## SbOSeI [R3m, No. 160]
ML-r2SCAN+rVV10 results
estimated least direct gap: 1.14 eV